Estimates, from a fitted model

For each compound: ML-estimated E_g [eV]; ML-estimated thermal conductivity [W m⁻¹ K⁻¹]
Fe<sub>2</sub>Te<sub>2</sub>O<sub>9</sub> is 2.43, 10.8
YBaAsO is 1.45, 2.29
TiCl<sub>0.98</sub>Cr<sub>0.02</sub>O is 1.94, 4.07
Bi<sub>1.99</sub>Mn<sub>0.01</sub>Te<sub>2</sub>Se is 0.26, 0.94
Pb<sub>5</sub>CdS<sub>6</sub> is 1.18, 0.65
InP0.08As0.92 (space group P63mc) is 0.49, 8.0
Hf<sub>2</sub>H<sub>2</sub>Se<sub>2.25</sub>S<sub>0.75</sub> is 1.61, 3.03
Dy<sub>3</sub>Al<sub>0.48</sub>Ga<sub>0.02</sub>SiS<sub>7</sub> is 2.59, 1.08